None of the values below was calculated or measured; each is a machine-learned estimate of what the named method would yield. Some random noise has been added.

Checked the ML-predicted HSE06 binding energy (neutral pair relative to its separate neutral parts, positive if bound) for the 1NN complex of the Ti interstitial with a single vanadium atom replacing Cu in cuprite Cu2O and got 1.5 eV.
If you need the defect-pair binding energy for Mg at a site normally held by Ce adjacent to a single O vacancy in CeO2 (Fm-3m) (remark: all defects neutral), ML-predicted HSE06 gives about 3.1 eV.
The ML-predicted HSE06 functional places the pairing energy (isolated neutral defects minus neutral pair, positive if bound) for Sn occupying one Zn site next to a single N interstitial in wurtzite ZnO at 2.7 eV.
For the binding energy (neutral pair relative to its separate neutral parts, positive if bound) of the Nb_i defect adjacent to the Sb-on-O substitution in Ga2O3, ML-predicted HSE06 yields 1.77 eV.
Evaluating the complex binding energy (sum of the two neutral formation energies minus that of the neutral pair) for a complex of interstitial Zr and P at a site normally held by O at nearest-neighbour separation in hexagonal La2O3 with ML-predicted HSE06 gives 4.0 eV.
Entry for the 1NN complex of the Te_O substitutional defect with Fe at an interstitial site in orthorhombic Si2N2O: ML-predicted HSE06 neutral-state binding energy = -0.2 eV.
